Approximate values from a learned model for possibly hypothetical materials (not first-principles results).

crystal & symmetry & system & method & remark & result \\
\hline
hexagonal Ba2Ge2B4Ru5 & P-62m & - & ML-r2SCAN & - & formation energy per atom -0.36 eV atom⁻¹ \\
GeS2 & Fdd2 & Cr on Ge's site, in the growth that favours it most & ML-r2SCAN+rVV10 with HSE06 band edges & further charges may be stable & energy of defect formation with the Fermi level at the gap centre 1.48 eV \\
cubic Mg3Ga18CoNi2 & Fm-3m & - & ML-r2SCAN & - & mean linear CTE at 300 K 18.8 10⁻⁶/K \\
tetragonal Sc4Ir3Sn & P4/mmm & - & ML-r2SCAN & - & predicted VBM–CBM gap 0.00 eV \\